To the reader: each result here is what a machine-learned model estimates the named functional would give, not a calculation or measurement. Some random noise has been added.

Entry for V(110) in contact with NiSi2(110) across an interface containing 4.9 atoms/nm² of carbon (remark: not checked against measurements): estimated r²SCAN relaxed film-substrate work of separation = 3.0 J m⁻².
In this work, the binding energy (positive if they attract) (between neutral defects) for Co at an interstitial site adjacent to S at an interstitial site in zircon-type ZrSiO4 at the estimated HSE level is about 4.0 eV.
If estimated r2SCAN+rVV10 is used for a film of Nb(110) on PtCoO2(01-12) with sulfur at a dose of 1.2e15 cm^-2 at the interface (remark: this method has passed no lab check, and failed one on pairs that react), the resulting relaxed interfacial work of separation is 1.2 J m⁻².
The association energy (neutral defects, isolated defects minus complex) that estimated HSE assigns to the zirconium–rhenium complex (Zr_i–Re_Si) in zinc-blende Si0.5Ge0.5 (ordered alloy structure) is about 2.2 eV.
In the case of the Au_i–P_Ga complex in CuAu-I ordered In0.5Ga0.5As (P-4m2, compositionally ordered alloy), the binding energy (energy cost of separating the pair) for neutral pair from neutral constituents from estimated HSE is 0.6 eV.
In the estimated HSE description of W on Si's site next to interstitial Zr in zinc-blende SiGe (F-43m, an ordered alloy), the binding energy Eb (> 0 is attractive) for neutral defects is 2.3 eV.
The binding energy (positive if they attract) (between neutral defects) obtained with estimated HSE for the sulfur–ruthenium complex (S$_{i}$–Ru$_{Ge}$) in zinc-blende Si$_{0.5}$Ge$_{0.5}$ (alloy with ordered site occupancy) is 1.5 eV.
In the estimated HSE description of the C_Ti–v_O complex in rutile (TiO2), the E_bind for neutral defects (positive = bound) is 0.22 eV.
For the F$_{O}$-F$_{O}$ associate in cubic Y$_2$O$_3$ (Ia$\bar{3}$, #206), the binding energy (positive if they attract) (between neutral defects) at the estimated HSE level of theory is 0.0 eV.
The estimated r2SCAN+rVV10 result for the relaxed adhesion energy (work per area to split the interface, minimized over which surface keeps the impurity) of a layer of W(110) on a substrate of MoSi2(101) with 8.6 chlorine atoms per square nanometre sandwiched between them (remark: this method has passed no lab check, and failed one on pairs that react) is 0.4 J m⁻².
